# Surrogate-model predictions for known or invented materials (not calculations)

ML-DFT (r2SCAN) run on Y6Ni5 (Cm, monoclinic) finished: lowest plasma frequency = 1.9 eV
ML-DFT (r2SCAN) run on LaNi2Al5 (Immm, orthorhombic) finished: permittivity at 633 nm (ε1) = 4
ML-DFT (r2SCAN) run on MgGa2GeN4 (I-42m, tetragonal) finished: predicted least direct gap = 2.7 eV
ML-DFT (r2SCAN) run on Mg2CoSn2 (C2/m) finished: Poisson ratio = 0.33
ML-hybrid DFT (HSE06) run on BaCaH4 (Pm) finished: predicted least direct gap with spin-orbit coupling = 3.7 eV
ML-r2SCAN+rVV10 run on ZnAl4Sb4Te (R3m, rhombohedral), 300 K finished: tunnelling percent of conductivity = 1
ML-DFT (r2SCAN) run on Hf4CdAlC2 (P-6m2) finished: wavelength (dip in reflectance) = 475 nm
ML-r2SCAN+rVV10 run on P63mc BeO(10-10) on P42/mnm TiO2(100) finished: interface dipole = -0.2 eV
ML-DFT (r2SCAN) run on In5P2 (C2/c, monoclinic) finished: unscreened plasma energy of free electrons = 3.6 eV
ML-DFT (r2SCAN) run on V5Al2C3 (R-3m, rhombohedral) finished: Debye temperature of the mean phonon frequency = 759 K
ML-DFT (r2SCAN) run on Mg2ScNbCu2Ir2 (F-43m, cubic) finished: lowest plasmon = 14 eV
ML-DFT (r2SCAN) run on Na3OsH7 (P42/mnm) finished: r2SCAN gap without the coupling = 3.0 eV
ML-r2SCAN+rVV10 shifted to the HSE06 gap run on Rb4H2S (I-42d, tetragonal) finished: birefringence at long wavelengths = 0.012
ML-DFT (r2SCAN) run on Mo10W2N9 (P3, trigonal) finished: states at the Fermi level = 0.31 per eV per atom
ML-r2SCAN+rVV10 run on K2AgAuBr4 (Imma, orthorhombic) finished: density = 4.7 g/cm³
ML-DFT (r2SCAN) run on Cu4Ag3Ti (P4/mmm, tetragonal) finished: daylight through a 10 nm film = 25 %
ML-r2SCAN+rVV10 and r2SCAN run on AlPSe3S (P1, triclinic) finished: electron polaron binding = 28 meV
ML-r2SCAN+rVV10 run on Ag3VSe2Te2 (Cmm2, orthorhombic), (010) slab, from the bulk band edges finished: electron affinity = 4.4 eV
ML-r2SCAN+U run on Ti3MnSb2(PO4)6 (R3, rhombohedral) finished: hole density of states mass = 16 m_e
ML-DFT (r2SCAN) run on Sr2Ag5In3 (Ibam, orthorhombic) finished: elastic constant (C11) = 70 GPa
ML-DFT (r2SCAN) run on In3Ag2Au2O3 (P3) finished: mean interband ε2 from 800 to 2500 nm = 16
ML-DFT (r2SCAN) run on SrNiRhB2 (P4/nmm, tetragonal) finished: bulk over shear modulus = 1.6
ML-DFT (r2SCAN) run on Y8HfMg13Pd7 (Pmm2) finished: wavelength (dip in reflectance) = 440 nm
ML-DFT (r2SCAN) run on HfMgIn (P-62m, hexagonal) finished: reflectance (633 nm) = 55 %
ML-r2SCAN+U+rVV10 run on Mg(PF3)2(PF6)2 (P2_1/c, monoclinic) finished: elastic constant (C13) = 9 GPa
ML-DFT (r2SCAN) run on Y7AlTe3O18 (R-3m, rhombohedral) finished: longitudinal sound speed = 6.2 km/s
ML-r2SCAN+rVV10 shifted to the HSE06 gap run on RbSbBr4 (P63) finished: predicted onset above band gap = 0.09 eV
ML-DFT (r2SCAN) run on ordered SrTi0.5Zr0.5P2 (P2/m, monoclinic) finished: interband ε2 (0.75 eV) = 8
ML-DFT (r2SCAN) run on Sc2In3Co2Ge (Cmcm, orthorhombic) finished: elastic constant (C12) = 60 GPa
ML-DFT (r2SCAN) run on NbCuSn3Ru2Pt (Imm2, orthorhombic) finished: mean interband ε2 from 800 to 2500 nm = 28
ML-r2SCAN with HSE06 band edges run on MgAu/ZnTe(001) (remark: this method failed a lab check) finished: hole barrier = 1.0 eV
ML-DFT (r2SCAN) run on Ni4RhPt7 (P-1, triclinic) finished: states at the Fermi level = 1.0 per eV per atom